Compound  Space group  Functional  Sunlight absorbed by an opaque piece [%]
PtNiRhGa  F-43m, No. 216  ML-r2SCAN meta-GGA  41
CaMgPdSn  P4/mmm, No. 123  ML-r2SCAN meta-GGA  37
HfIrPdSn2  P21/m, No. 11  ML-r2SCAN meta-GGA  46
Re8OsPt  P3m1  ML-r2SCAN meta-GGA  36
Y4MgAu2Cu  R3m  ML-r2SCAN meta-GGA  43
La2Cu4NiSn3  P-4m2, No. 115  ML-r2SCAN meta-GGA  43
La16ZnCdBi4  C2/m, No. 12  ML-r2SCAN meta-GGA  39
BaSb4As2  P42/mnm, No. 136  ML-r2SCAN meta-GGA  41
La2Rh5Ir2As  P4/mbm, No. 127  ML-r2SCAN meta-GGA  40
Y10Sc10TaPt  P4/mmm  ML-r2SCAN meta-GGA  44
La3Au4Zn2  C2/m  ML-r2SCAN meta-GGA  33
YZnFe3Au  P4/mmm, No. 123  ML-r2SCAN meta-GGA  38
SrPt4Si4  I422, No. 97  ML-r2SCAN meta-GGA  57
Ca3GaMn2O9  P-3m1, No. 164  ML-r2SCAN meta-GGA  79
Zr3V2Au6  P-421m, No. 113  ML-r2SCAN meta-GGA  44
MnNi2CoN  P4/mmm, No. 123  ML-r2SCAN meta-GGA  48